Predictions of a model fitted to DFT for possibly hypothetical materials:

CuIn4KS8Se4 [P-1] by ML-r2SCAN+rVV10 -> average LTC at 300 K excluding isotope scattering, from r2SCAN Boltzmann transport calculations 0.71 W m-1 K-1
amorphous Zr87Mg13 oxide by ML-DFT-r2SCAN (remark: a learned potential made the glass) -> static relative permittivity εr 23.0
amorphous Ta49Si47Sr4 oxynitride with 34% N by an ML model of a learned potential -> density 5.39 g/cm^3
monoclinic Ag2SiS3(10-1) on wurtz-stannite Cu2CdSiSe4(110) by ML-r2SCAN+rVV10 (remark: this method failed a lab check) -> ideal work of separation 0.45 J/m2